1. Ca3Ir5Cu2 in P4/mbm, tetragonal, (1 0 0) face: ML-DFT (r2SCAN) work function 3.48 eV
2. Hf2AlTi2 in P4/mbm, tetragonal, (2 2 1) face: ML-DFT (r2SCAN) work function 3.81 eV
3. CaTi2N3 in Immm, orthorhombic, (1 5 0) face: ML-DFT (r2SCAN) work function 2.65 eV
4. Pd8Zn2S in Immm, (105) surface: ML-DFT (r2SCAN) work function 4.90 eV
5. W2ZnHf in Fm-3m, cubic, (2 2 1) face: ML-DFT-PBEsol work function 4.04 eV
6. Y2Ga3 in I4/mmm, (103) surface: ML-r²SCAN+rVV10 work function 3.70 eV
7. Ba5Sn2Bi in I4/mcm, (112) surface: ML-r²SCAN+rVV10 work function 2.06 eV
8. TiSi2 in Cmmm, (010) surface: ML-DFT (r2SCAN) work function 4.14 eV
9. CsHg3Bi in Cmcm, (010) surface: ML-DFT (r2SCAN) work function 2.81 eV
10. Y2ScZnC in P4/mmm, tetragonal, (1 1 2) face: ML-DFT (r2SCAN) work function 2.84 eV
11. Ta5Nb4FeCo2Ni3 in P4/mmm, tetragonal, (1 1 3) face: ML-DFT (r2SCAN) work function 4.29 eV
12. Mg3In4GaTe20Pb8 in P3m1, trigonal, (21-30) face: ML-DFT (r2SCAN) work function 5.18 eV